Surrogate-model predictions

Within surrogate r2SCAN+rVV10, tetragonal HfO₂(001) grown on tetragonal ZrO₂(001) is found to have a work of separation per unit area of 2.63 J/m².
cubic TiW(111) [bcc (111)] grown on trigonal Ni₂In₃(011̄1) was studied in surrogate r2SCAN+rVV10, where its work of separation per unit area equals 3.13 J/m².
cubic CoSi(100) grown on β-WP₂(010) was studied in surrogate r2SCAN+rVV10, where its work of separation per unit area equals 2.01 J/m².
MAX-phase Ti₂GaN(0001) grown on trigonal ThCu₂P₂(0001) was studied in surrogate r2SCAN+rVV10 (remark: this method failed a lab check: work of separation), where its work of separation per unit area equals 3.29 J/m².
Within surrogate r2SCAN+rVV10, P63/mmc Tb(0001) on P63/mmc ZrNi3(10-11) is found to have a work of separation per unit area of 4.03 J/m².
P63/mmc BaNiO3(11-20) on I-42d SiO2(001) was studied in surrogate r2SCAN+rVV10, where its work of separation per unit area equals 2.52 J/m².
Within surrogate r2SCAN+rVV10, tetragonal Ta₃B₂(110) grown on hexagonal Hf₂S(0001) is found to have a work of separation per unit area of 5.24 J/m².
Within surrogate r2SCAN+rVV10, cubic La(110) grown on orthorhombic Y₃TaO₇(100) (remark: this method failed a lab check: work of separation) is found to have a work of separation per unit area of 1.84 J/m².